These calculated values have been blurred a little, so none is exact.

For the conduction band offset (top layer relative to the bottom layer) for the GeH/BiTeI vdW heterojunction (remark: unreliable, as it has next to no gap), the approximate r2SCAN+rVV10 with HSE06 band edges value is about 2.11 eV.
According to approximate r2SCAN+rVV10 with HSE06 band edges, the conduction band offset (top layer relative to the bottom layer) for the BN/WTeS vdW heterojunction equals about 3.11 eV.
For reference, the approximate r2SCAN+rVV10 with HSE06 band edges conduction band offset (top layer relative to the bottom layer) for the TiNBr/ZrNBr vdW heterojunction is -0.88 eV.
When the WTe2/PtS2 vdW heterojunction is treated with approximate r2SCAN+rVV10 with HSE06 band edges, the conduction band offset (top layer relative to the bottom layer) is 0.52 eV.
Approximate r2SCAN+rVV10 with HSE06 band edges conduction band offset (top layer relative to the bottom layer) for the CaFI/In2Se3-oct vdW heterojunction: 4.12 eV.
Approximate r2SCAN+rVV10 with HSE06 band edges predicts the conduction band offset (top layer relative to the bottom layer) for HfNI on SnSe to be about -1.00 eV.
Density functional theory with approximate r2SCAN+rVV10 with HSE06 band edges puts the conduction band offset (top layer relative to the bottom layer) for the WS2/BiTeCl vdW heterojunction at about 1.70 eV.
Note on arsenene on SnSe2: conduction band offset (top layer relative to the bottom layer) with approximate r2SCAN+rVV10 with HSE06 band edges is 1.5 eV.
This section concerns the HfSe2/HfSeS vdW heterojunction, whose conduction band offset (top layer relative to the bottom layer) in approximate r2SCAN+rVV10 with HSE06 band edges is about -0.09 eV.
Density functional theory with approximate r2SCAN+rVV10 with HSE06 band edges puts the conduction band offset (top layer relative to the bottom layer) for the In2Se3-tet/Bi2Se3 vdW heterojunction (remark: unreliable, as it has next to no gap) at 1.7 eV.
With the approximate r2SCAN+rVV10 with HSE06 band edges functional, the conduction band offset (top layer relative to the bottom layer) for the SnSe/In2Se3-oct vdW heterojunction (remark: unreliable, as it has next to no gap) works out to 1.3 eV.
[approximate r2SCAN+rVV10 with HSE06 band edges] The conduction band offset (top layer relative to the bottom layer) for the BiBrTe/MoS2 vdW heterojunction is -0.6 eV.
